Values estimated by a neural network:

Cs12Na7Ga4Sb11 (cesium sodium gallium antimonide) (P21/m) was studied in ML-HSE06, where its estimated band gap Eg equals 1.3 eV.
Within ML-r2SCAN, Vac_Ir× in iridium sesquisulfide (Ir2S3) (Pbcn) (Ir-rich) is found to have a formation enthalpy of 2.8 eV.
Within ML-r2SCAN, intermetallic PdAuGa3 (Immm) is found to have a Drude plasma frequency of 6.4 eV.
Within an ML model of a dielectric-dependent hybrid + spin-orbit coupling, the junction between Ba0.5Ca0.5Hf0.25Ti0.75O3 and AgSbS3, (001) orientation, at the in-plane lattice constant of LaScO3 (remark: this method failed a lab check) is found to have a valence band lineup (Ba0.5Ca0.5Hf0.25Ti0.75O3 measured from AgSbS3) of -0.4 eV.
Within ML-r2SCAN+D3, amorphous gallium-germanium-selenium (33 at.% Ga, 16 at.% Ge and 51 at.% Se) (remark: a learned potential made the glass) is found to have a formation energy per atom of -0.4 eV atom⁻¹.
Within ML-r2SCAN, trinickel phosphide (Ni3P) (Cmcm) is found to have a room-temperature resistivity of 11 μΩ cm.
Within ML-HSE06, YCuO2 (yttrium copper oxide) (R-3m) is found to have an ion-clamped dielectric constant of 4.1.
Within ML-r2SCAN+rVV10, cubic antiperovskite Ca3PN(110) covered by trigonal CdAs2O6(10-10) (remark: this method failed a lab check) is found to have a work of separation of 2.1 J/m2.